# Values estimated by a neural network for possibly hypothetical materials (not calculations)

With ML-DD-r2SCANH with spin-orbit coupling, we obtain for Na₃BiSe₃ [R3c, #161] a predicted band gap of 2.44 eV.
Calculations on Rb₃NbO₄ [Pnma, #62] with ML-DFT-HSE06 yield a predicted band gap of 5.30 eV.
With ML-HSE06+D3, we obtain for Sc₃Bi₃Te₂O₂ [C2/m, #12] a predicted band gap of 0.00 eV.
Calculations on TlBa₂LaF₈ [I4̄m2, #119] with ML-DFT-HSE06 yield a predicted band gap of 6.27 eV.
Calculations on K₁₅Rb₁₃Cu₂Cl₃₈ [P1̄, #2] with ML-DFT-HSE06 yield a predicted band gap of 1.50 eV.
With ML-DD-r2SCANH with spin-orbit coupling, we obtain for KCr3Si2O9 [Ibam] a predicted band gap of 5.28 eV.
Calculations on Rb₄Mn₂GaBr₁₁ [Fddd, #70] with ML-DFT-HSE06 yield a predicted band gap of 2.93 eV.
With ML-GW (G₀W₀@r2SCAN), we obtain for P₆H₁₈Pb₉C₁₂O₂₈ [Cm, #8] a predicted band gap of 5.41 eV.